Estimates, from a fitted model

For each compound: ML-estimated thermal conductivity k [W/(m K)]; ML-estimated hardness [GPa]; ML-estimated atomic volume [Å³]
CuSnRu | 16.7 4.79 15.56
Pd₀.₉₅Ir₀.₀₅ | 55 0.87 14.81
Cs₄SnBr₆ | 0.293 0.464 42.2
K₃Ca₃InP₄ | 1.78 2.82 28.0
CeSSbSe2 | 0.61 1.53 26.2
Sr₆CaSiIr₄O₁₇ | 1.89 8.2 13.17
Mg₀.₉Cd₀.₁SiN₂Yb₀.₀₂O₀.₀₃ | 12.4 15.8 10.88
Sr₃P₀.₉Br₃N₀.₁ | 1.38 1.71 33.0